| formula | symmetry | theory | remark | result |
|---|---|---|---|---|
| largely disordered CaNb on amorphous ZrO₂ | - | ML-r2SCAN meta-GGA | a learned potential made the glass | unrelaxed work of separation 4.07 J/m² |
| Al4Ga4CuAg2 | C2/m | ML-r2SCAN meta-GGA | - | formation energy 0.04 eV per atom |
| glassy iron-molybdenum-boron (80 at.% Fe, 7 at.% Mo and 13 at.% B) | - | ML-r2SCAN meta-GGA | a learned potential made the glass; the modulus is about 15% above a fully relaxed glass's | Young's modulus 160 GPa |
| silicon-selenium-sulfur glass (7 at.% Si, 22 at.% Se and 71 at.% S) | - | ML-r2SCAN+D3 | a learned potential made the glass | predicted gap without tail states 2.29 eV |